Approximate values from a learned model

Calculations on the (110) surface of gadolinium titanate (Gd2Ti2O7) (Fd-3m) (from the bulk band edges) with ML-r2SCAN meta-GGA yield an ionization energy of 6.12 eV.
With ML-HSE06 hybrid DFT, we obtain for the (011) surface of F5H6O6U (P21/c) (from the bulk band edges) an ionization energy of 9.71 eV.
With ML-r2SCAN meta-GGA, we obtain for GeSiTe3(11-26) (R3) (from the bulk band edges) an ionization energy of 5.24 eV.
With ML-r2SCAN+rVV10, we obtain for the (10-11) surface of NaZnSb (P63/mmc) (from the bulk band edges) an ionization energy of 3.66 eV.
Calculations on the (101) surface of ferric titanate (Fe2TiO5) (Pnma) (from the bulk band edges) with ML-r2SCAN meta-GGA yield an ionization energy of 6.66 eV.
Calculations on the (10-11) surface of Rb5SnPb8 (R-3m) (from the bulk band edges) with ML-r2SCAN meta-GGA yield an ionization energy of 2.49 eV.
With ML-r2SCAN meta-GGA, we obtain for B5C2(001) (P2_1/c) (from the bulk band edges) an ionization energy of 5.87 eV.
With ML-r2SCAN meta-GGA, we obtain for the (10-1) surface of Sr2(Se2O5)(SeO3) (P-1) (from the bulk band edges) an ionization energy of 6.30 eV.
Calculations on Ba2ReAg3O7(10-12) (P-62c) (from the bulk band edges) with ML-HSE06 hybrid DFT yield an ionization energy of 5.40 eV.
With ML-HSE06 hybrid DFT, we obtain for the (001) surface of ZrGe3O8 (Immm) (from the bulk band edges) an ionization energy of 8.85 eV.
Calculations on CoP10(01-1) (P-1) (from the bulk band edges) with ML-r2SCAN+rVV10 yield an ionization energy of 5.26 eV.
Calculations on Sr3Si2SnO9(22-1) (C2/c) (from the bulk band edges) with ML-HSE06 hybrid DFT yield an ionization energy of 7.59 eV.
Calculations on the (001) surface of cesium tetrachlorocadmate (Cs2CdCl4) (I4/mmm) (from the bulk band edges) with ML-HSE06 hybrid DFT yield an ionization energy of 6.68 eV.
Calculations on CsBi2Br7(001) (P-1) (from the bulk band edges) with ML-HSE06 hybrid DFT yield an ionization energy of 7.27 eV.
Calculations on the (102) surface of Al6F8Cl2O4Pb2 (P21/c) (from the bulk band edges) with ML-r2SCAN+rVV10 yield an ionization energy of 6.46 eV.
With ML-r2SCAN meta-GGA, we obtain for AgZn2AlSe4(001) (I-42m) (from the bulk band edges) an ionization energy of 5.68 eV.